La2GeSe in R-3m; ML-r2SCAN+rVV10; ε2^inter(1.5 eV) 9
CeN4 in I4/mmm; ML-r2SCAN meta-GGA; ε2^inter(1.5 eV) 9
YPt7 in Fm-3m; ML-r2SCAN meta-GGA; ε2^inter(1.5 eV) 25
La2IrCr3 in Pmm2; ML-r2SCAN meta-GGA; ε2^inter(1.5 eV) 27